Estimated by a model fitted to DFT

| compound | functional | remark | work of separation [J/m²] |
|---|---|---|---|
| antimony(0001)–N-terminated δ-MoN-structured molybdenum mononitride (11−20) interface | estimated r²SCAN+rVV10 | this method has passed no lab check, and failed one on pairs that react | 0.4 |
| tetragonal PdHg(110)/hexagonal iron monostannide (10-10) interface | estimated r²SCAN+rVV10 | - | 1.93 |
| cubic MgPd(110)/tantalum nitride (10-10) [P-6m2] interface | estimated r²SCAN+rVV10 | - | 1.82 |
| rhombohedral neodymium aluminate (0001)/trigonal lanthanum oxysulfide (0001) interface | estimated r²SCAN+rVV10 | - | 1.1 |
| R-3m YOF(0001) on P3121 Te(10-10) | estimated r²SCAN+rVV10 | - | 0.23 |
| F-43m GaAs(100) on I4/mcm BaTe2(101) | estimated r²SCAN+rVV10 | - | 0.92 |
| rhombohedral bismuth(01-12)/orthorhombic IrGe(101) interface | estimated r²SCAN+rVV10 | - | 1.72 |
| cubic ytterbium(111)/rhombohedral copper aluminum oxide (11-20) interface | estimated r²SCAN+rVV10 | this method failed a lab check: work of separation | 1.46 |
| tetragonal molybdenum dioxide (101)/cubic CuAu3(111) interface | estimated r²SCAN+rVV10 | - | 1.87 |
| cadmium(0001)–hafnium oxide (210) (polar orthorhombic hafnia type) interface | estimated r²SCAN+rVV10 | this method failed a lab check: a work of adhesion's change between two substrates | 0.74 |
| cubic HfRu(111)/cubic silver chloride (100) interface | estimated r²SCAN+rVV10 | this method failed a lab check: work of separation | 2.34 |
| Au(001) on NbC(001) (rock salt structure) | estimated r²SCAN+rVV10 | this method has passed no lab check, and failed one on pairs that react | 2.04 |
| hexagonal magnesium(10-11)/cubic silver(100) interface | estimated r²SCAN+rVV10 | - | 1.99 |
| rhombohedral B13C2(0001)/cubic neodymium hexaboride (111) interface | estimated r²SCAN+rVV10 | - | 3.24 |
| tetragonal cadmium diarsenide (100)/orthorhombic lanthanum lutetium oxide (001) interface | estimated r²SCAN+rVV10 | - | 0.68 |
| strontium(001)–Hf-terminated aluminium diboride-structured hafnium diboride (0001) interface | estimated r²SCAN+rVV10 | this method has passed no lab check, and failed one on pairs that react | 1.67 |